Formula	Space group	Functional	Energy separation between the two highest valence bands [eV]
K3 P3 Pb4 Sr4 Te5	P-1, triclinic	ML-r2SCAN+rVV10	0.236
ErGa2SiSnF11	Immm	ML-DFT (r2SCAN)	0.689